Machine-learning estimates, not calculations

* cubic Ar(111) on a cubic Cs2PbCl6(111) substrate: surrogate r²SCAN+rVV10 work per unit area to separate the interface into two free surfaces 0.1 J m-2
* ε-GaSe(0001) on a cubic Rb2O(111) substrate: surrogate r²SCAN+rVV10 work per unit area to separate the interface into two free surfaces 0.3 J m-2
* P21/c Pt5Se4(001) on P4/mmm MnIr(110): surrogate r²SCAN+rVV10 work per unit area to separate the interface into two free surfaces 2.5 J m-2
* orthorhombic Hf3AlN(001) on a tetragonal CoGa3(100) substrate: surrogate r²SCAN+rVV10 work per unit area to separate the interface into two free surfaces 2.9 J m-2
* rhombohedral MoB2(10-14) on an orthorhombic ScAlO3(100) substrate: surrogate r²SCAN+rVV10 (remark: this method failed a lab check: work of separation) work per unit area to separate the interface into two free surfaces 1.6 J m-2
* hexagonal Zr5Al3C(10-10) on a tetragonal CuInSe2(110) substrate: surrogate r²SCAN+rVV10 (remark: this method failed a lab check: work of separation) work per unit area to separate the interface into two free surfaces 2.1 J m-2
* cubic SrHg(111) on a hexagonal NbSi2(0001) substrate: surrogate r²SCAN+rVV10 work per unit area to separate the interface into two free surfaces 1.8 J m-2
* tetragonal CoPt(101) on a hexagonal Be(10-11) substrate: surrogate r²SCAN+rVV10 work per unit area to separate the interface into two free surfaces 4.5 J m-2